Predictions of a model fitted to DFT for materials that may not exist:

amorphous SiO2/HfO2 with an oxide layer of 50% Tm and 50% W
functional: ML-r²SCAN
remark: a learned potential made the glass; this method failed a lab check; the HfO2 is largely crystalline
change in threshold voltage: -0.120 V

PdCuZn (space group P4mm)
functional: ML-r²SCAN
estimated band-gap energy: 0.00 eV

ScB12 on CdS(000-1)
functional: ML-r2SCAN with HSE06 band edges
remark: this method failed a lab check
n-type Schottky barrier height: 0.09 eV

KHgF4 (space group I4/mcm)
functional: ML-r²SCAN
remark: without LO-TO splitting
highest optical phonon frequency at Γ: 486 1/cm

Zn$_{15}$AgPd$_4$ (space group P4/mmm), (211)-oriented surface
functional: ML-r²SCAN
vacuum work function: 4.48 eV

Co$_8$Se$_3$S$_{13}$ (space group R3)
functional: ML-optB86b-vdW
estimated band-gap energy: 0.00 eV

Na3RhH6 (space group Pnma), at 300 K
functional: ML-r²SCAN
κ$_L$ (isotopically pure): 2.47 W/m-K

SrHf$_{0.75}$Sn$_{0.25}$O$_3$/KNbO$_3$ heterojunction grown on SrZrO$_3$(001)
functional: an ML model of a dielectric-dependent hybrid + SOC
remark: this method failed a lab check
conduction band offset ΔE$_c$ (positive if lower in the first layer): -3.14 eV

EuC$_6$Te (space group R3c)
functional: ML-r²SCAN
ion-clamped dielectric constant: 5.71

amorphous Si59Y27Gd14 oxide
functional: ML-r²SCAN
remark: a learned potential made the glass
formation energy per atom: -3.23 eV/atom

glassy (SiO$_2$)$_{0.895}$(Ta$_2$O$_5$)$_{0.105}$
functional: ML-r²SCAN
remark: a learned potential made the glass
static dielectric constant: 5.28

Na$_3$Zn$_3$Cu$_2$Ge$_3$Te$_{12}$Au (space group P2$_1$)
functional: ML-r2SCAN+rVV10, quasi-harmonic to first order
average linear CTE at 300 K (r2SCAN): 14.7 ×10⁻⁶ K⁻¹

In$_4$GeO$_8$ (space group C2/m), germanium-site niobium
functional: ML-r2SCAN with HSE06 band edges
remark: further charges may be stable
(+1/0) donor level above the valence band: 2.80 eV

In$_{0.0625}$Ga$_{0.9375}$As$_{0.625}$Sb$_{0.375}$/GaAs$_{0.8125}$Sb$_{0.1875}$ heterojunction grown on GaSb(110)
functional: ML-HSE06 + SOC
remark: this method failed a lab check
valence band offset ΔE$_v$ (positive if lower in the second layer): 0.04 eV

BaY4Si5O17 (space group P21/m), Al on Si's site
functional: ML-r2SCAN with HSE06 band edges
remark: further charges may be stable
acceptor ionization energy (0/−1): 1.40 eV

CdS/In0.125Al0.6875Ga0.1875As0.6875Sb0.3125 on InP(001)
functional: ML-HSE06 + SOC
remark: this method failed a lab check
conduction band offset ΔE$_c$ (positive if lower in the first layer): 0.99 eV

Be$_{0.8}$Y$_{0.2}$O$_{1.1}$ deposited on GaN
functional: ML-r2SCAN with hybrid band edges
remark: a learned potential made the glass; this method failed a lab check
conduction band offset (CBO, the insulator minus the semiconductor): 2.40 eV

MgTe(10$\bar{1}$0) [P6$_3$mc]/Ge(100) [Fd$\bar{3}$m] heterointerface
functional: ML-r2SCAN+rVV10 with HSE06 band edges
valence band offset ΔE$_v$ (positive if lower in the substrate): -1.51 eV

glassy Ga$_{20}$Ge$_{11}$Si$_9$Se$_{45}$S$_{15}$ (at.%)
functional: ML-r2SCAN+D3
remark: a learned potential made the glass
formation energy per atom: -0.47 eV/atom

Ca$_4$As$_2$O(001) [I4/mmm]/Bi$_2$Te$_3$(0001) [R$\bar{3}$m] heterointerface
functional: ML-r2SCAN+rVV10 with HSE06 band edges
valence band offset ΔE$_v$ (positive if lower in the substrate): 0.73 eV

Hf$_3$GeO$_8$ (space group P$\bar{4}$), hydrogen at an interstitial site
functional: ML-r2SCAN with HSE06 band edges
remark: further charges may be stable
(+1/0) donor level above the valence band: 4.35 eV

Co$_6$Th$_2$SiGe$_4$ (space group P$\bar{4}$3m), (110)-oriented surface
functional: ML-r²SCAN
specific surface energy: 1.47 J/m^2

glassy Si$_{0.57}$Y$_{0.32}$Al$_{0.11}$O$_{1.276}$N$_{0.339}$
functional: ML-r²SCAN
remark: a learned potential made the glass
formation energy per atom: -2.80 eV/atom

CaS(100) [Fm$\bar{3}$m]/La$_4$Ti$_3$O$_{12}$(10$\bar{1}$4) [R$\bar{3}$] stack
functional: ML-r2SCAN+rVV10
remark: this method failed a lab check
ideal work of separation (W$_{sep}$): 0.89 J/m^2